Machine-learning estimates, not calculations

* cubic diamond (C), B substituting for C paired with interstitial Fe at nearest-neighbour distance: ML-estimated HSE06 binding energy evaluated at the valence band's top 2.97 eV
* germanium, C at an interstitial site next to substitutional Cl on the Ge site: surrogate HSE06 stabilization energy of the pair in Cl_Ge(0) + C_i(0) → Cl_Ge–C_i(0) 2.35 eV
* ferroelectric orthorhombic HfO2, Ca on Hf's site next to La on Hf's site: ML-estimated HSE06 stabilization energy of the pair in Ca_Hf(0) + La_Hf(-1) → Ca_Hf–La_Hf(-1) 0.47 eV
* sapphire (Al2O3), O interstitial beside C substituting for O: ML-estimated HSE06 association energy for C_O(+4) + O_i(0) → C_O–O_i(+4) 3.9 eV
* zinc-blende ZnSe, Cl_Se-Si_Se complex: ML-estimated HSE06 binding energy (positive if they attract) (Cl_Se(+1) + Si_Se(0) → Cl_Se–Si_Se(+1)) 0.25 eV
* bixbyite In2O3 (Ia-3), nearest-neighbor pair of an oxygen interstitial and a sulfur atom occupying an oxygen site: ML-estimated HSE06 binding energy (positive if they attract) (between neutral defects) 0.95 eV
* diamond cubic Si (Fd-3m), interstitial Cr atom in the first coordination shell of an extra Be atom between lattice sites: ML-estimated HSE06 binding energy when E_F lies at the valence band's top -0.24 eV
* crystalline InGaZnO4, with Ga and Zn ordered in rows, interstitial F next to interstitial Na: ML-predicted HSE06 binding energy, neutral complex from neutral partners 2.76 eV